Estimates for ideal, clean interfaces

an I4/mcm Ta$_{2}$Ni(211)/Fm$\bar{3}$m Au(110) stack was studied in surrogate r²SCAN+rVV10, where its work of separation W$_{sep}$ equals 3.84 J/m^2.

a P4/nmm BaHI(001)/I4/mmm CaO$_{2}$(001) stack was studied in surrogate r²SCAN+rVV10, where its work of separation W$_{sep}$ equals 0.22 J/m^2.

Within surrogate r²SCAN+rVV10, Fm-3m LaMg3(111) on R-3c Al2O3(0001) (remark: this method failed a lab check: work of separation) is found to have a work of separation W$_{sep}$ of 2.09 J/m^2.

Within surrogate r²SCAN+rVV10, a P6$_{3}$/mmc NiAs(10$\bar{1}$1)/I4$_{1}$md NbAs(103) stack is found to have a work of separation W$_{sep}$ of 1.92 J/m^2.